A fitted model's guesses for possibly hypothetical materials.

Calculations on LiMn3N (space group P4/mmm, No. 123) with ML-r²SCAN yield a largest atomic magnetic moment of 3.53 μB.